Values estimated by a neural network for known or invented materials.

ML-DFT-r2SCAN run on BP7Pb8 [R3m] finished: plasma frequency ω_p = 1.92 eV
ML-DFT-r2SCAN run on Hf2TiSc [P4/mmm] finished: plasma frequency ω_p = 3.02 eV
ML-DFT-r2SCAN run on tetragonal MgRuIrGa2 [I-4m2] finished: plasma frequency ω_p = 4.69 eV
ML-r²SCAN+rVV10 run on Sc11Co4In9 [Cmmm] finished: plasma frequency ω_p = 2.39 eV
ML-DFT-r2SCAN run on tetragonal PdTiCu [P4/mmm] finished: plasma frequency ω_p = 3.80 eV
ML-DFT-r2SCAN run on tetragonal Mg5Sc3Zn4Ag2Rh6 [I4/mmm] finished: plasma frequency ω_p = 3.94 eV
ML-DFT-r2SCAN run on cubic Ti9Al12Si2Pd3 [P-43n] finished: plasma frequency ω_p = 1.77 eV
ML-DFT-r2SCAN run on tetragonal Al15Zn6Si4Sn8 [P4mm] finished: plasma frequency ω_p = 5.68 eV
ML-DFT-r2SCAN run on Hf3MgSc4Ti6In18 [P63/mmc] finished: plasma frequency ω_p = 2.09 eV
ML-DFT-r2SCAN run on monoclinic FePtSi2 [P21/c] finished: plasma frequency ω_p = 1.78 eV
ML-DFT-r2SCAN run on CaYAg2Sb4 [Amm2] finished: plasma frequency ω_p = 4.72 eV
ML-r²SCAN+rVV10 run on rock-salt neodymium phosphide finished: plasma frequency ω_p = 1.50 eV
ML-DFT-r2SCAN run on orthorhombic AgPtZnIn [Pmmm] finished: plasma frequency ω_p = 7.65 eV
ML-DFT-r2SCAN run on trigonal MgRhBi2 [P-3m1] finished: plasma frequency ω_p = 5.00 eV
ML-r²SCAN, from the Fermi surface run on orthorhombic ScVP [Pnma] finished: average plasma frequency = 2.49 eV
ML-r²SCAN, from the Fermi surface run on LaYNiGa2 [Cmcm] finished: average plasma frequency = 2.93 eV
ML-r²SCAN, from the Fermi surface run on Sr2CaAl [P4mm] finished: average plasma frequency = 2.84 eV
ML-DFT-r2SCAN run on LuGe2 [Imma] finished: plasma frequency ω_p = 5.09 eV
ML-r²SCAN+D4, from the Fermi surface run on TiTe2 [P-3m1] finished: average plasma frequency = 2.76 eV
ML-DFT-r2SCAN run on hexagonal BaSr3Ca11Cu [P-6m2] finished: plasma frequency ω_p = 1.94 eV
ML-r²SCAN, from the Fermi surface run on La3Mg3Ir2Au [P-62m] finished: average plasma frequency = 3.00 eV
ML-DFT-r2SCAN run on tetragonal CrRuRhZn [P4mm] finished: plasma frequency ω_p = 3.59 eV
ML-DFT-r2SCAN run on CaLaGe2 [Amm2] finished: plasma frequency ω_p = 2.72 eV
ML-DFT-r2SCAN run on rhombohedral Y3ScP4 [R3m] finished: plasma frequency ω_p = 1.42 eV